Surrogate-model predictions for real and hypothetical materials.

ML-r2SCAN+rVV10 predicts that the scandium zirconium telluride Sc3Zr4Te7 in P-6 has a shear modulus of 51 GPa.
ML-r2SCAN with hybrid band edges predicts that a ZrO1.71P0.19/1L-WS2 gate stack (remark: a learned potential made the glass; this method failed a lab check) has an electron barrier of 1.56 eV.
ML-hybrid DFT (HSE06) gives Rh7IrAl2ScZrBa in P4/nmm a predicted band gap of 0.00 eV.
ML-DFT (r2SCAN) gives Ge2ScAl in P63/mmc a predicted band gap of 0.00 eV.
ML-r2SCAN+U gives Co3FeZnGe2F18 in P-31c a formation energy of -2.47 eV per atom.
ML-hybrid DFT (HSE06) predicts that the (10-14) surface of Li3Sc3HfS8 in R-3m (from the bulk band edges) has an ionization energy of 6.12 eV.
ML-DFT (r2SCAN) gives Mg14Fe15Sn21 in I4/mmm a predicted band gap of 0.00 eV.
ML-hybrid DFT (HSE06) gives an O-on-As substitution (O(As)) in Ca3Ge2As4 in P21/c (remark: further charges may be stable) a transition level above valence band (0/-1) of 0.80 eV.